Learned estimates of DFT results for real and hypothetical materials

With ML-r2SCAN, we obtain for ScMnN in P-62m a shear modulus of 118 GPa.